Rb2SrYbAs2 (P-4m2) by ML-r²SCAN+rVV10 => cohesive energy 2.99 eV/atom
Mg4IrPdGe2 (P-6m2) by ML-DFT-r2SCAN => cohesive energy 3.74 eV/atom
CsCuAgClO4 (Cmcm) by ML-DFT-r2SCAN => cohesive energy 3.24 eV/atom
GaAl2Sb3 (Imm2) by ML-DFT-r2SCAN => cohesive energy 3.20 eV/atom
Cs2AlBi3 (R3m) by ML-r²SCAN+rVV10 => cohesive energy 2.47 eV/atom
Sc3RhAl8 (R3m) by ML-DFT-r2SCAN => cohesive energy 4.42 eV/atom
Au2Ga2SiO4 (I4mm) by ML-DFT-r2SCAN => cohesive energy 4.81 eV/atom
Bi2SbSe (R-3m) by ML-r²SCAN+rVV10 => cohesive energy 2.72 eV/atom
SbInS2 (Pccm) by ML-r²SCAN+rVV10 => cohesive energy 3.38 eV/atom
Tl3Hg2Ta3O14 (R-3m) by ML-DFT-r2SCAN => cohesive energy 5.00 eV/atom
Zr3TaN4 (P4/mmm) by ML-DFT-r2SCAN => cohesive energy 7.25 eV/atom
BaAuScSe3 (Cmcm) by ML-r²SCAN+rVV10 => cohesive energy 4.71 eV/atom
KRb7Ge14P2O28 (C2) by ML-DFT-r2SCAN => cohesive energy 4.67 eV/atom
Mg2LaTe3 (Immm) by ML-r²SCAN+rVV10 => cohesive energy 3.78 eV/atom
Ba3Y12Zn (P4/mmm) by ML-DFT-r2SCAN => cohesive energy 3.50 eV/atom
Y16Zr3Al6Rh8 (P-3m1) by ML-DFT-r2SCAN => cohesive energy 5.13 eV/atom